Estimates, from a fitted model

# ML-estimated highest phonon frequency [cm⁻¹]; ML-estimated linear thermal expansivity [ppm/K]; ML-estimated volume per atom [Å^3]
Rb<sub>6</sub>Zn<sub>3</sub>CrCuO<sub>10</sub> | 836 17.1 18.12
Gd<sub>2</sub>Ti<sub>4</sub>O<sub>11</sub> | 840 8.6 11.83
rubidium silver bismuth chloride (Rb<sub>2</sub>AgBiCl<sub>6</sub>) | 276 24.1 30.5
Mo<sub>0.98</sub>Ta<sub>0.02</sub> (space group Im-3m) | 265 5.2 15.52
Sr<sub>3</sub>Ta<sub>2</sub>NiO<sub>9</sub> | 858 9.5 12.65
Ca<sub>0.33</sub>Cr<sub>0.2</sub>V<sub>1.8</sub>O<sub>5</sub> | 1014 8.9 13.50
Ti2ZrN2 | 584 7.4 12.35
Ti2Cu3PbCl2O8 | 863 8.9 14.40